Estimated by a model fitted to DFT

formula, theory, remark, W_sep [J/m2]
TiW(110) [bcc (110)] grown on PtIn2(110), ML-r2SCAN+rVV10, -, 3.58
ScPt(110) grown on CrI3(0001), ML-r2SCAN+rVV10, this method failed a lab check: work of separation, 0.84
V(110) grown on LaMg3(100), ML-r2SCAN+rVV10, -, 2.54
LaZn5(10-10) grown on MgTi2O5(110), ML-r2SCAN+rVV10, this method failed a lab check: work of separation, 1.72
Pm-3m Ti3AlN(110) on P63/mmc AgAlO2(10-10), ML-r2SCAN+rVV10, this method failed a lab check: work of separation, 3.39
AuSn(10-10) grown on Co2FeSi(111), ML-r2SCAN+rVV10, -, 2.81
PdGe(011) grown on YB4(100), ML-r2SCAN+rVV10, -, 2.21
Co2FeAl(111) grown on Ag2BaSnSe4(010), ML-r2SCAN+rVV10, this method failed a lab check: work of separation, 2.24
Ta2C(0001) grown on TbHg(100), ML-r2SCAN+rVV10, -, 3.33
Ge(100) grown on Si(111), ML-r2SCAN+rVV10, -, 2.22
Pm-3m ZrRu(100) on F-43m ZnSe(110), ML-r2SCAN+rVV10, this method failed a lab check: work of separation, 2.21
Bi(0001) grown on Gd2BiO2(101), ML-r2SCAN+rVV10, -, 0.45
R-3m RbLuSe2(0001) on Fm-3m K2SnCl6(111), ML-r2SCAN+rVV10, -, 0.3
Pt(100) grown on Ta2C(0001), ML-r2SCAN+rVV10, -, 6.98
Rh2P(100) grown on Pt(111), ML-r2SCAN+rVV10, -, 4.22
HfRu(110) grown on Co2MnGa(110), ML-r2SCAN+rVV10, -, 4.43
Ti2GaN(10-10) grown on Cu(110), ML-r2SCAN+rVV10, -, 1.98
CoAl(110) on La2O3(0001) (A-type sesquioxide structure), ML-r2SCAN+rVV10, this method failed a lab check: a work of adhesion's change between two substrates, 1.05
TiC(100) grown on YGa2(10-11), ML-r2SCAN+rVV10, -, 1.8
Ir3Si(001) grown on BaHI(001), ML-r2SCAN+rVV10, this method failed a lab check: work of separation, 0.83
CoAl(100) grown on HoHg(110), ML-r2SCAN+rVV10, -, 3.63
ZrGe2(001) grown on Ti5Si3(10-10), ML-r2SCAN+rVV10, -, 3.6
SiTe2(0001) grown on PtCoO2(01-12), ML-r2SCAN+rVV10, -, 0.97
NiMnSb(100) grown on Ti8C5(01-12), ML-r2SCAN+rVV10, -, 3.33
PdSb2(111) grown on Be2C(111), ML-r2SCAN+rVV10, this method failed a lab check: work of separation, 1.25
P41212 SiO2(001) on Pnnm CaBr2(010), ML-r2SCAN+rVV10, -, 1.38
Hf(0001) on TiO2(101) (anatase structure), ML-r2SCAN+rVV10, this method failed a lab check: a work of adhesion's change between two substrates, 2.67
rhombohedral Ga2O3(01-12) grown on HgF2(110), ML-r2SCAN+rVV10, -, 1.4
CoGe2(201) grown on LaCu2(0001), ML-r2SCAN+rVV10, -, 2.4
V5Si3(101) grown on NaBr(110), ML-r2SCAN+rVV10, this method failed a lab check: work of separation, 0.72
Ni2Ge(101) grown on Y5Ge3(0001), ML-r2SCAN+rVV10, -, 2.92
ThSe(100) grown on ZnF2(101), ML-r2SCAN+rVV10, this method failed a lab check: work of separation, 1.18